Calculated results with some random noise added

crystal & space group & case & method & remark & result \\
\hline
4H-SiC & - & vacancy on the C sublattice in the first coordination shell of Si at a site normally held by C & approximate HSE06 & Si_C–v_C can rearrange into a lower defect & E(+1/0) − E_VBM 1.16 eV \\
2H-MoS2 & P63/mmc & N in place of one S atom next to a Ti atom occupying a Mo site & approximate HSE06 & - & -1/-2 level, VBM-referenced 0.97 eV \\
monoclinic HfO2 & P21/c & nearest-neighbor pair of niobium substituting for hafnium and fluorine substituting for oxygen & approximate HSE06 & - & charge-neutral pair binding energy 1.13 eV \\
wurtzite AlN & - & complex of a Hf atom occupying an Al site and a Si_Al substitution & approximate HSE06 & - & energy gain upon Hf_Al(-1) + Si_Al(+1) + e⁻ → Hf_Al–Si_Al(-1) 0.95 eV \\
silicon & - & arsenic in place of one silicon atom next to gallium in place of one silicon atom & approximate HSE06 & - & binding energy (attraction positive) for As_Si(+1) + Ga_Si(-1) → As_Si–Ga_Si(0) 0.63 eV \\
zinc-blende BAs & - & beryllium on the boron site beside beryllium in place of one boron atom & approximate HSE06 & - & transition level for 0/-1 relative to the VBM -0.32 eV \\
diamond-cubic Ge & Fd-3m & In_Ge-In_Ge complex & approximate HSE06 & - & complex binding energy for total charge -2 -0.64 eV \\
β-Ga2O3 & - & O vacancy beside Zn at a Ga site & approximate HSE06 & - & charge-neutral pair binding energy 2 eV \\
monoclinic ZrO2 & - & substitutional N on the O sublattice beside a Hf_Zr substitution & approximate HSE06 & - & stabilization energy of the pair in Hf_Zr(0) + N_O(+2) → Hf_Zr–N_O(+2) 0.06 eV \\
diamond & - & As substituting for C with As at a site normally held by C as its nearest neighbour & approximate HSE06 & As_C–As_C(-1) has rearranged away from the named sites; the host may rearrange around As_C–As_C(-1); As_C–As_C(-1) may not be converged & energy lowering upon pairing, As_C(0) + As_C(0) + e⁻ → As_C–As_C(-1) 1.77 eV \\
wurtzite GaN & - & interstitial Be adjacent to In substituting for Ga & approximate HSE06 & - & binding energy, neutral complex from neutral partners 0.47 eV \\
α-Al2O3 & R-3c & nearest-neighbour configuration of a single Ga atom replacing Al and the Zn_Al substitutional defect & approximate HSE06 & - & charge-neutral pair binding energy -0.04 eV \\
wurtzite ZnO & - & N-on-O substitution next to the In-on-Zn substitution & approximate HSE06 & - & +1/0 charge-state transition energy above the VBM 0.64 eV \\
BN & F-43m & complex of a C_B substitution and an O_N substitution & approximate HSE06 & C_B–O_N(-3) has rearranged away from the named sites; some electrons of C_B–O_N(-3) may be the host's own & thermodynamic -1/-3 level above the valence band 5.58 eV \\
Co & P63/mmc & vacancy-mediated Re diffusion, hcp, on Co's site, paired with a vacancy of Co & approximate r2SCAN & - & activation energy for migration (in all three dimensions) 0.66 eV \\
rutile TiO2 & - & P_i carrying total charge +5 & approximate r2SCAN & In r2SCAN a form with the displaced host atom further from the guest, or the host further rearranged, lies up to 0.5 eV below the lowest compact form & migration energy (along [0 0 1]) 0.4 eV \\
hafnon, HfSiO4 & - & complex of aluminum substituting for silicon and phosphorus replacing a silicon atom & approximate HSE06 & - & binding energy (positive if they attract) (between neutral defects) 6.19 eV \\
Hf0.5Zr0.5O2 in hafnia's polar orthorhombic form, with Hf and Zr in alternate (001) planes & - & substitutional La on the Hf site and Si on the Hf sublattice side by side & approximate HSE06 & La_Hf–Si_Hf(-1) can rearrange into a lower defect & 0/-1 level relative to the VBM 1.34 eV \\
InGaZnO4 & P2/m & N on O's site next to a vacancy of O, an ordered alloy & approximate HSE06 & the host may rearrange around N_O–v_O(+7); N_O–v_O(+7) may not be converged; N_O–v_O(+6) may not be converged & energy of the +7/+6 transition above the valence band top 0.27 eV \\